Neural-network predictions (not calculations):

* hexagonal Y8AsTe4N3 (P-6m2): ML-r2SCAN+rVV10 ρ 6.13 g/cm3
* tetragonal ScGaMn2 (P4/mmm): ML-r2SCAN ρ 5.72 g/cm3